Crystal	Method	Remark	Effective work function [eV]
largely disordered IrSr on an amorphous Al₂O₃ substrate	ML-r²SCAN	a learned potential made the glass; this method failed a lab check	3.27
Ba₃Be on an amorphous SiO₂ substrate	ML-r²SCAN	a learned potential made the glass; this method failed a lab check	2.82